# A fitted model's guesses for real and hypothetical materials

Compound & Theory & Remark & Estimated optical band gap (Tauc) [eV] \\
\hline
amorphous Pb76Co9Si8Ti7 oxide & ML-r2SCAN with HSE06's shift & a learned potential made the glass; this method failed a lab check & 2.9 \\
amorphous Ga–Sb–Se (21 at.% Ga, 72 at.% Sb and 7 at.% Se) & ML-r2SCAN with HSE06's shift & a learned potential made the glass; this method failed a lab check & 0.3 \\
amorphous Al–Se (29 at.% Al and 71 at.% Se) & ML-r2SCAN with HSE06's shift & a learned potential made the glass; this method failed a lab check & 2.0 \\
amorphous Si-Hf-B-La-O-N (cation ratio Si:Hf:B:La = 40:25:25:10, N/(N+O) = 0.83) & ML-r2SCAN with HSE06's shift & a learned potential made the glass; this method failed a lab check & 3.6 \\
amorphous titanium magnesium oxide (Mg/(Ti+Mg) = 0.11) & ML-r2SCAN with HSE06's shift & a learned potential made the glass; this method failed a lab check & 4.0 \\
amorphous SrHfYOx (Sr:Hf:Y = 53:36:11) & ML-r2SCAN with HSE06's shift & a learned potential made the glass; this method failed a lab check & 5.1 \\
amorphous Si-Ca-O-N (cation ratio Si:Ca = 56:44, N/(N+O) = 0.32) & ML-r2SCAN with HSE06's shift & a learned potential made the glass; this method failed a lab check & 5.1 \\
amorphous La47As44Ta9 oxide & ML-r2SCAN with HSE06's shift & a learned potential made the glass; this method failed a lab check & 5.1 \\
amorphous Ge–Sb–Te–Se (41 at.% Ge, 7 at.% Sb, 25 at.% Te and 27 at.% Se) & ML-r2SCAN with HSE06's shift & a learned potential made the glass; this method failed a lab check & 0.6 \\
amorphous In–Hf–Te (87 at.% In, 3 at.% Hf and 10 at.% Te) & ML-r2SCAN with HSE06's shift & a learned potential made the glass; this method failed a lab check & 0.8 \\
amorphous As–Te–Se (40 at.% As, 17 at.% Te and 43 at.% Se) & ML-r2SCAN with HSE06's shift & a learned potential made the glass; this method failed a lab check & 1.2 \\
amorphous ZrTaAlOx (Zr:Ta:Al = 55:34:11) & ML-r2SCAN with HSE06's shift & a learned potential made the glass; this method failed a lab check & 4.9 \\
amorphous SrTiNbOx (Sr:Ti:Nb = 56:29:15) & ML-r2SCAN with HSE06's shift & a learned potential made the glass; this method failed a lab check & 4.7 \\
amorphous tantalum scandium silicon oxide (Sc/(Ta+Sc+Si) = 0.13, Si/(Ta+Sc+Si) = 0.08) & ML-r2SCAN with HSE06's shift & a learned potential made the glass; this method failed a lab check & 4.8 \\
amorphous Ge–Te–Se (11 at.% Ge, 19 at.% Te and 70 at.% Se) & ML-r2SCAN with HSE06's shift & a learned potential made the glass; this method failed a lab check & 1.2 \\
amorphous Ge–Sb–Te–Se (24 at.% Ge, 27 at.% Sb, 30 at.% Te and 19 at.% Se) & ML-r2SCAN with HSE06's shift & a learned potential made the glass; this method failed a lab check & 0.6 \\
amorphous BiTiOx (Bi:Ti = 71:29) & ML-r2SCAN with HSE06's shift & a learned potential made the glass; this method failed a lab check & 3.4 \\
amorphous Al39Sc25Hf22Si14 oxynitride with 48% N & ML-r2SCAN with HSE06's shift & a learned potential made the glass; this method failed a lab check & 3.9 \\
amorphous TaTiMgOx (Ta:Ti:Mg = 73:18:9) & ML-r2SCAN with HSE06's shift & a learned potential made the glass; this method failed a lab check & 4.4 \\
amorphous Bi–Si–Sb–Te (12 at.% Bi, 36 at.% Si, 15 at.% Sb and 37 at.% Te) & ML-r2SCAN with HSE06's shift & a learned potential made the glass; this method failed a lab check & 0.7 \\
amorphous Ga–Sb–S (21 at.% Ga, 13 at.% Sb and 66 at.% S) & ML-r2SCAN with HSE06's shift & a learned potential made the glass; this method failed a lab check & 2.0 \\
amorphous LuZrSnOx (Lu:Zr:Sn = 47:34:19) & ML-r2SCAN with HSE06's shift & a learned potential made the glass; this method failed a lab check & 4.6 \\
amorphous Te oxynitride with 10% N & ML-r2SCAN with HSE06's shift & a learned potential made the glass; this method failed a lab check & 3.3 \\
amorphous Si–As–Se (9 at.% Si, 27 at.% As and 64 at.% Se) & ML-r2SCAN with HSE06's shift & a learned potential made the glass; this method failed a lab check & 1.8 \\